Ba2SiS4 [P-3m1] by ML-HSE06 hybrid DFT → ε_inf 4.4